Neural-network predictions for possibly hypothetical materials:

film of tetragonal BaO$_2$(001) on monoclinic Ga$_2$S$_3$(010) by ML-r2SCAN+rVV10 (remark: this method failed a lab check) => work of separation 0.57 J/m²